compound, theory, remark, ΦBn [eV]
monolayer MoSe2 on NbS2, ML-r²SCAN+rVV10 with HSE06 band edges, this method failed a lab check, 1.76
Zn (0001)/SnSe2 monolayer junction, ML-r²SCAN+rVV10 with HSE06 band edges, this method failed a lab check, 0.05
monolayer phosphorene on Tl(10-10), ML-r²SCAN+rVV10 with HSE06 band edges, this method failed a lab check, 0.31
Ru (11-20)/GeSe monolayer junction, ML-r²SCAN+rVV10 with HSE06 band edges, this method failed a lab check, 0.86